Surrogate-model predictions for materials that may not exist

Calculations on C2 Fe1 Hf3 Se2 (space group P3m1) with ML-r2SCAN meta-GGA yield a bulk modulus B_0 of 153 GPa.

Calculations on amorphous Si64Al22Ca14 oxynitride with 32% N with ML-r2SCAN meta-GGA (remark: a learned potential made the glass) yield a low-frequency dielectric constant of 7.7.

Calculations on a-As0.51S0.36Ge0.13 with ML-r²SCAN+D3 (remark: a learned potential made the glass) yield an estimated electronic gap not counting tail states of 1.72 eV.

With ML-r2SCAN meta-GGA, we obtain for La4Y2Al9Cd2Cu4 (space group R3m) a plasma energy ħω_p of 2.70 eV.

With ML-r²SCAN+D3, we obtain for a-S0.33Sb0.32As0.22Se0.13 (remark: a learned potential made the glass) a ΔE_f of -0.09 eV/atom.

Calculations on Cl1 N1 Sr2 (space group R-3m) with ML-r²SCAN+rVV10 yield an estimated bandgap of 2.19 eV.

Calculations on the (110) surface of barium calcium titanium oxide BaCaTiO4 (space group P2_1/c) with ML-r2SCAN meta-GGA yield an ionization potential (IP) of 5.33 eV.

With ML-r²SCAN+rVV10, we obtain for La2 S1 Se2(011) surface (space group Immm) an ionization potential (IP) of 5.83 eV.